# Learned estimates of DFT results for known or invented materials (not calculations)

Within ML-r²SCAN+rVV10 with HSE06 band edges, Rh (001) on top of lithium metasilicate-type Li2SiO3 (100) is found to have an electron barrier of 3.4 eV. Within ML-r²SCAN, Li2LaAlSe4 (space group I-42m) is found to have a formation energy of -1.6 eV/atom. a (20-1)-oriented Ti6Mo6OsAl surface (space group C2/m) was studied in ML-r²SCAN, where its surface energy equals 2.6 J/m2. BaMoO4 (001)/BaB2Se6 (001) was studied in ML-r²SCAN+rVV10 with HSE06 band edges, where its valence offset (film less substrate) equals -2.2 eV. Within ML-r²SCAN, garnet-type Li3La3Te2O12 is found to have a bulk modulus of 119 GPa. amorphous Ag64Sr28Al8 oxide was studied in ML-r²SCAN (remark: a learned potential made the glass), where its static dielectric constant equals 15. Within an ML model of a dielectric-dependent hybrid + spin-orbit coupling, the β-(AlxGa1−x)2O3 (x = 0.25)/β-Al0.25In0.25Ga1.5O3 interface, pseudomorphic on β-Al0.5In0.25Ga1.25O3(001) (remark: this method failed a lab check) is found to have an electron barrier from the first layer into the second of -0.3 eV. NaBi3S5 (space group P-1) was studied in ML-r²SCAN+rVV10, where its shear modulus equals 21 GPa. the ZnxMg1−xSe (x = 0.75)/ZnxMg1−xSe (x = 0.9375) interface, pseudomorphic on InP(001) was studied in ML-HSE06 + spin-orbit coupling (remark: this method failed a lab check), where its electron barrier from the first layer into the second equals -0.1 eV. A hydrogen interstitial defect in cadmium gallate (CdGa2O4) (space group Fd-3m) was studied in an ML model of the study of a defect (r²SCAN, against HSE06's band edges) (remark: further charges may be stable), where its defect's formation energy in mid-gap, under the growth that favours it equals 0.2 eV. Within ML-r²SCAN+rVV10 with HSE06 band edges, LaOBr (001)/Cu3NbS4 (110), lattice match 3 is found to have a valence offset (film less substrate) of -2.5 eV. Fe-B-Hf glass (30 at.% B and 10 at.% Hf, balance Fe) was studied in ML-r²SCAN (remark: a learned potential made the glass), where its density equals 8.5 g/cm³.